Estimates from a network trained on simulations for materials that may not exist (not calculations):

[ML-HSE06 + SOC] Zn0.1875Mg0.8125S0.5625Se0.4375/AlAsSb (Sb fraction 0.6875) heterojunction on InP(001) (remark: this method failed a lab check): conduction band lineup (second layer measured from the first layer) = 0.13 eV
[ML-HSE06 + SOC] In0.1875Al0.8125As0.1875Sb0.8125/Hg0.3125Zn0.6875Te on InP(001) (remark: this method failed a lab check): conduction band lineup (second layer measured from the first layer) = -0.13 eV
[ML-HSE06 + SOC] In0.1875Al0.5Ga0.3125As/InAlP (In fraction 0.5625) heterojunction on GaAs(001) (remark: this method failed a lab check): conduction band lineup (second layer measured from the first layer) = -0.08 eV
[ML-HSE06 + SOC] InPSb (Sb fraction 0.125)/ZnCdSe (Zn fraction 0.8125) heterojunction on InP(001) (remark: this method failed a lab check): conduction band lineup (second layer measured from the first layer) = 0.26 eV
[ML-HSE06 + SOC] InGaAs (In fraction 0.75)/CdS0.375Se0.5Te0.125 heterojunction on GaSb(001) (remark: this method failed a lab check): conduction band lineup (second layer measured from the first layer) = 0.37 eV
[ML-HSE06 + SOC] Al0.4375Ga0.5625As0.4375Sb0.5625/GaAsP (P fraction 0.0625) heterojunction on In0.375Ga0.625As(001) (remark: this method failed a lab check): conduction band lineup (second layer measured from the first layer) = -0.64 eV
[ML-HSE06 + SOC] AlGaAs (Al fraction 0.25)/Al0.5Ga0.5As0.9375P0.0625 heterojunction on GaAs(001) (remark: this method failed a lab check): conduction band lineup (second layer measured from the first layer) = 0.15 eV
[ML-HSE06 + SOC] InGaP (In fraction 0.5625)/AlN heterojunction on InP(001) (remark: this method failed a lab check): conduction band lineup (second layer measured from the first layer) = 1.04 eV
[ML-HSE06 + SOC] In0.125Ga0.875P0.75Sb0.25/CdMgSe (Cd fraction 0.3125) heterojunction on InP(001) (remark: this method failed a lab check): conduction band lineup (second layer measured from the first layer) = 0.05 eV
[ML-HSE06 + SOC] In0.125Al0.25Ga0.625Sb/Al0.25Ga0.75As0.0625Sb0.9375 heterojunction on InAs(001) (remark: this method failed a lab check): conduction band lineup (second layer measured from the first layer) = -0.05 eV
[ML-HSE06 + SOC] CdTe/CdSe heterojunction on GaSb(001) (remark: this method failed a lab check): conduction band lineup (second layer measured from the first layer) = -0.74 eV
[ML-HSE06 + SOC] InGaSb (In fraction 0.125)/InAlAs (In fraction 0.5625) heterojunction on InAs0.125P0.875(001) (remark: this method failed a lab check): conduction band lineup (second layer measured from the first layer) = -0.36 eV